Estimates, from a fitted model

For each compound: ML-estimated static dielectric constant; ML-estimated melting temperature T_m [kelvins]; ML-estimated formation enthalpy [eV/atom]; ML-estimated bulk modulus [gigapascals]
NaLaGe2O6 | 11.5 1500 -2.5 90
Au2 Mg3 O6 | 8.9 1500 -1.8 121
Ba0.04Fe0.96Y2S4 (Fd-3m) | 12.8 1800 -1.9 75
Ag2 K1 O4 P1 (P3_112, no. 151) | 8.8 1100 -1.7 67
Ba1.85Sr0.15YbNbCe0.018O6.04 | 34.8 2500 -3.5 135
Y0.85Br0.15F3 | 8.0 1200 -4.0 84
Al0.91Ga0.09N (P63mc) | 9.3 2500 -1.6 206
Na4 O7 Si2 Zn1 | 7.0 1400 -2.6 68
Cl3 Sr1 | 9.4 720 -2.1 29.9
Dy2 Ir5 O13 | 15.0 1800 -1.6 209
Ce1 Mg1 Nb2 O8 (P2/c, no. 13) | 22.9 1800 -3.2 150
LiMg0.83Zn0.17PO4 | 7.3 1400 -2.8 98
B4 H20 Li2 O17 | 5.3 550 -1.6 29.0
Pb0.85Mg0.15TiO3 | 92 1400 -2.6 79
Gd2 Ni1 S4 | 20.6 1700 -1.8 77
Ca8 F29 Mn5 Na3 | 8.3 1200 -3.6 73